Every entry in this file is a machine-learned estimate of what the listed functional would return, not a calculated or measured result. Some random noise has been added.

With the ML-estimated r2SCAN functional, the segregation energy (negative when the best interface site is more stable than a site inside the semiconductor) for substitutional In on the Si site at the interface of amorphous Y0.8Sr0.2O1.4 on Si(001) (remark: an idealized interface; a learned potential made the glass) works out to -0.1 eV.
Next is the Pb(001)/TaN-ended ε-TaN-type TaN(11-21) junction incorporating C at 6.7 atoms per nm² (remark: this method has passed no lab check, and failed one on pairs that react), where ML-estimated r2SCAN+rVV10 puts the separation energy per unit area (after relaxation, impurity kept on the side that minimizes the energy) at about 1.44 J/m2.
According to ML-estimated r2SCAN, the impurity-modified work of separation for Ag(001) on WO2(111) (tugarinovite structure) with Cr at a dose of 1.2e15 cm^-2 trapped beneath the film (remark: not checked against measurements) equals 1.8 J/m2.
Modelling rhenium diboride-type ReB2(11-20) covered first with F at an areal density of 8.0 nm^-2 and then with TiN(001) (remark: this method has passed no lab check, and failed one on pairs that react) with ML-estimated r2SCAN+rVV10, one finds that the relaxed separation work is about 1.1 J/m2.
ML-estimated HSE06 puts the association energy (energy released on pairing, with all species neutral) for a single Hf interstitial and a single Sb atom replacing N on neighbouring sites in β-Si3N4 at about -0.14 eV.
